Estimated by a model fitted to DFT

Q: What does ML-estimated HSE06 hybrid DFT give for a chlorine–vacancy defect pair (Cl(C)–V(Si)) in 3C-SiC (space group F4̄3m, No. 216) (remark: shallow levels aren't counted)?
A: The (+/0) CTL above the VBM is 1.61 eV.

Q: What does ML-predicted HSE06 hybrid DFT give for a magnesium–nickel defect pair (Mg(Si)–Niᵢ) in diamond cubic Si (space group Fd3̄m, No. 227) (remark: shallow levels aren't counted)?
A: The (0/-) CTL above the VBM is 0.72 eV.

Q: What does estimated HSE06 hybrid DFT give for a silver–potassium defect pair (Ag(Al)–Kᵢ) in 2H-AlN?
A: The complex binding energy (neutral defects, energy cost of separating the pair) is 5.46 eV.

Task: estimate the estimated HSE06 hybrid DFT result for a hafnium–manganese defect pair (Hf(Al)–Mn(Al)) in alpha-Al₂O₃ (space group R3̄c, No. 167) (remark: shallow levels aren't counted).
Answer: (2+/+) CTL above the VBM 1.66 eV

Q: What does estimated HSE06 hybrid DFT give for interstitial germanium diffusion in monoclinic ZrO₂ (q = -2)?
A: The migration barrier is 1.85 eV.

Task: estimate the surrogate HSE06 hybrid DFT result for a carbon–copper defect pair (C(Hf)–Cuᵢ) in baddeleyite-type HfO₂.
Answer: complex binding energy ((C(Hf)–Cuᵢ)′ from C(Hf)′′ + Cuᵢ•, energy cost of separating the pair) 2.67 eV

Task: estimate the ML-estimated HSE06 hybrid DFT result for a carbon–sodium defect pair (C(O)–Naᵢ) in tetragonal ZrSiO₄ (space group I4₁/amd, No. 141).
Answer: complex binding energy ((C(O)–Naᵢ)••••• from C(O)•••• + Naᵢ•, energy cost of separating the pair) -0.87 eV

Task: estimate the ML-estimated HSE06 hybrid DFT result for Ti migration by the interstitial mechanism in GaN (space group P63mc) (wurtzite, charge +4).
Answer: migration barrier 1.81 eV

Q: What does surrogate HSE06 hybrid DFT give for C on O's site next to interstitial Cr in rhombohedral LaAlO3 (space group R-3c) (remark: shallow levels aren't counted)?
A: The (-/2-) CTL above the VBM is 4.71 eV.

Task: estimate the ML-HSE06 hybrid DFT result for a gallium–phosphorus defect pair (Ga(In)–P(In)) in cubic In₂O₃.
Answer: complex binding energy ((Ga(In)–P(In))•• from Ga(In)× + P(In)••, energy cost of separating the pair) 0.29 eV

Task: estimate the estimated HSE06 hybrid DFT result for a tin–vacancy defect pair (Sn(Si)–V(Si)) in zircon-type HfSiO₄.
Answer: complex binding energy (neutral defects, energy cost of separating the pair) 0.54 eV

Task: estimate the ML-predicted HSE06 hybrid DFT result for a cadmium–vacancy defect pair (Cd(Ge)–V(Ge)) in α-quartz GeO₂ (remark: shallow levels aren't counted).
Answer: (+/0) CTL above the VBM 0.95 eV